A fitted model's guesses for possibly hypothetical materials

compound	symmetry	case	method	remark	result
MgGd2O4	No. 141	for T = 300 K	ML-r²SCAN+U	-	heat capacity weighted anharmonic linewidth percent of frequency 2.69
Ca3Mg3Ga2	No. 189	-	ML-DFT (r2SCAN)	-	density 2.60 g/cm³
Bi2(CO3)3	No. 199	O vacancy, under the most favorable growth conditions for the defect	ML-r²SCAN with HSE06 band edges	further charges may be stable	formation energy with Fermi level at valence band top (charge +2) -3.55 eV
TiN (001)/Si-terminated Mo3Si (110) interface	-	-	ML-r²SCAN+rVV10	-	spacing 2.05 Å